Machine-learning estimates, not calculations

CdTe (F-43m), Co interstitial in charge state 0, zinc-blende; ML-estimated r2SCAN; kinetic barrier to long-range diffusion: 0.38 eV